Estimated by a model fitted to DFT

{"compound": "C2/m CoGe(100) on F-43m HfPdSn(100)", "method": "ML-r²SCAN+rVV10", "remark": "this method failed a lab check: work of separation", "work of separation [J/m²]": 2.7}
{"compound": "P63/mmc Zr(10-10) on Fd-3m ScNi2(111)", "method": "ML-r²SCAN+rVV10", "work of separation [J/m²]": 4.2}
{"compound": "hcp Lu(10-10) deposited on TaN(11-20) [P-6m2]", "method": "ML-r²SCAN+rVV10", "work of separation [J/m²]": 3.8}
{"compound": "orthorhombic Sb2Se3(100) deposited on tetragonal SrWO4(001)", "method": "ML-r²SCAN+rVV10", "work of separation [J/m²]": 0.3}
{"compound": "CsCl-type PrCd(110) deposited on L12 ScRh3(100)", "method": "ML-r²SCAN+rVV10", "work of separation [J/m²]": 3.9}
{"compound": "Mo(110)/Sn-terminated SrSnO3(010)", "method": "ML-r²SCAN+rVV10", "remark": "this method failed a lab check: a work of adhesion's change between two substrates", "work of separation [J/m²]": 3}
{"compound": "tetragonal FePd(101) deposited on cubic SrPd2(111)", "method": "ML-r²SCAN+rVV10", "work of separation [J/m²]": 2.3}
{"compound": "hexagonal Mg(10-10) deposited on tetragonal Mo3B2(100)", "method": "ML-r²SCAN+rVV10", "work of separation [J/m²]": 2.7}
{"compound": "anti-ThCr2Si2-type La2BiO2(101) deposited on orthorhombic BaZnOS(011)", "method": "ML-r²SCAN+rVV10", "remark": "this method failed a lab check: work of separation", "work of separation [J/m²]": 1.2}
{"compound": "C2/c BiO2(100) on R-3m CdCN2(11-20)", "method": "ML-r²SCAN+rVV10", "work of separation [J/m²]": 0.5}
{"compound": "W(110)/MoB(110)", "method": "ML-r²SCAN+rVV10", "remark": "this method has passed no lab check, and failed one on pairs that react", "work of separation [J/m²]": 4.7}
{"compound": "fcc Pb(110) deposited on bcc Nb(100)", "method": "ML-r²SCAN+rVV10", "work of separation [J/m²]": 2.5}
{"compound": "P63/mmc Be(10-11) on Fm-3m HoTe(100)", "method": "ML-r²SCAN+rVV10", "work of separation [J/m²]": 1.6}
{"compound": "C15 MgCu2(111) deposited on tetragonal SnO2(101)", "method": "ML-r²SCAN+rVV10", "remark": "this method failed a lab check: work of separation", "work of separation [J/m²]": 2.8}
{"compound": "P21/c Pd7Se2(10-1) on I41/a SrMoO4(001)", "method": "ML-r²SCAN+rVV10", "remark": "this method failed a lab check: work of separation", "work of separation [J/m²]": 0.8}
{"compound": "cubic PdCu3(110) deposited on tetragonal Zr3Si(100)", "method": "ML-r²SCAN+rVV10", "work of separation [J/m²]": 4.1}
{"compound": "cubic ScAl3(100) deposited on monoclinic CuAl(10-1)", "method": "ML-r²SCAN+rVV10", "work of separation [J/m²]": 2.4}
{"compound": "I4/mmm In(101) on Fm-3m CaO(100)", "method": "ML-r²SCAN+rVV10", "remark": "this method failed a lab check: work of separation", "work of separation [J/m²]": 0.6}
{"compound": "TiAl(101)/Ca-terminated CaTiO3(010)", "method": "ML-r²SCAN+rVV10", "remark": "this method failed a lab check: a work of adhesion's change between two substrates", "work of separation [J/m²]": 1.1}
{"compound": "α-MoGe2(001) deposited on trigonal Li2CeP2(0001)", "method": "ML-r²SCAN+rVV10", "remark": "this method failed a lab check: work of separation", "work of separation [J/m²]": 1.5}
{"compound": "tetragonal Pd4Se(100) deposited on C15 YPt2(100)", "method": "ML-r²SCAN+rVV10", "work of separation [J/m²]": 4.1}
{"compound": "cubic CoAl(110) deposited on tetragonal ZnSnAs2(110)", "method": "ML-r²SCAN+rVV10", "remark": "this method failed a lab check: work of separation", "work of separation [J/m²]": 2}
{"compound": "cubic YPd3(110) deposited on cubic Co2MnSi(110)", "method": "ML-r²SCAN+rVV10", "work of separation [J/m²]": 3.8}
{"compound": "Zn(0001) on PtCoO2(01−12) (delafossite structure)", "method": "ML-r²SCAN+rVV10", "remark": "this method has passed no lab check, and failed one on pairs that react", "work of separation [J/m²]": 1.5}